Q: What does ML-r2SCAN+rVV10 give for Ca$_{7}$Sb$_{3}$IBr$_{4}$ in Fmmm, #69?
A: The energy of formation is -1.7 eV/atom.

Q: What does ML-DFT (r2SCAN) give for Mn2FeNi9 in P4/mmm?
A: The estimated band gap is 0.0 eV.

Task: estimate the ML model of a learned potential result for amorphous 62.1SiO$_{2}$-22.8Y$_{2}$O$_{3}$-15.2Al$_{2}$O$_{3}$ (mol%).
Answer: density 3.4 g/cm³

Task: estimate the ML-r2SCAN+rVV10 result for CH$_{4}$N$_{2}$O in Pnma, #62.
Answer: shear modulus 8 GPa

Q: What does ML-r2SCAN+rVV10 give for the Pb(111)/PdCoO$_{2}$(01$\bar{1}$1) (delafossite structure) interface (remark: this method failed a lab check)?
A: The work of separation is 1.5 J/m².

Task: estimate the ML-HSE06 with spin–orbit coupling result for Zn0.1875Cd0.8125Se/InP on GaSb(001) (remark: this method failed a lab check).
Answer: electron barrier from the first layer into the second 0.1 eV

Q: What does ML-r2SCAN+rVV10 give for Rb6Bi7Te14 in P-3m1?
A: The energy of formation is -0.7 eV/atom.

Task: estimate the ML-r2SCAN with HSE06's shift result for amorphous 83TeO$_{2}$-17Nb$_{2}$O$_{5}$ (mol%) (remark: a learned potential made the glass; this method failed a lab check).
Answer: estimated Tauc gap 3.6 eV